A fitted model's guesses for known or invented materials (not first-principles results)

With ML-HSE06, on the structure from r²SCAN+rVV10, we obtain for Ge$_3$Te$_5$Os$_3$Ru (P2$_1$/c, no. 14) a high-frequency dielectric constant (HSE06) of 16.5.
Calculations on Na2H2Se (C2/c) with ML-r²SCANh yield an ion-clamped dielectric constant of 3.16.
Calculations on ordered Cs$_{0.5}$Rb$_{0.5}$BaZrNbO$_6$ (P-4m2, no. 115) with ML-HSE06 yield an ion-clamped dielectric constant of 4.54.
With ML-HSE06, we obtain for CsGdCdTe3 (Cmcm) an ion-clamped dielectric constant of 5.96.
With ML-HSE06, we obtain for SrTe2O5 (P21/c) an ion-clamped dielectric constant of 3.49.
Calculations on Pb7Sb2Br20 (P-1) with ML-r²SCAN yield an ion-clamped dielectric constant of 5.14.
With ML-HSE06, we obtain for RaV$_2$F$_{12}$ (C2, no. 5) an ion-clamped dielectric constant of 2.33.
Calculations on Ba$_3$Li$_{16}$Nb$_2$TeO$_{18}$ (P-1, no. 2) with ML-r²SCAN yield an ion-clamped dielectric constant of 3.66.
With ML-HSE06+D3, we obtain for ordered Cd$_{0.5}$Mg$_{0.5}$O (I-42d, no. 122) an ion-clamped dielectric constant of 3.53.
With ML-HSE06, we obtain for ordered K$_{1.75}$Na$_{0.25}$TlAs (P2$_1$, no. 4) an ion-clamped dielectric constant of 8.5.
Calculations on ordered BeSi$_{0.25}$Ge$_{0.75}$Sb$_{0.125}$As$_{0.375}$P$_{1.5}$ (C2, no. 5) with ML-HSE06 yield an ion-clamped dielectric constant of 9.6.
With ML-r²SCAN, we obtain for CdCe$_4$S$_7$ (C2, no. 5) a r2SCAN high-frequency relative permittivity of 7.13.